Surrogate-model predictions

Formula; Space group; System; Method; Migration barrier [eV]
corundum aluminum(III) oxide; R3̄c, no. 167; diffusion of interstitial tin, doubly positive; surrogate r2SCAN meta-GGA; 2.63
3C-carborundum; F4̄3m, no. 216; diffusion of carbon-site lanthanum via carbon vacancies, triply positive; surrogate r2SCAN meta-GGA; 6.09
ZrO2; P42/nmc; Cr migration by the interstitial mechanism, tetragonal, charge +2; ML-estimated HSE06 hybrid DFT; 2.22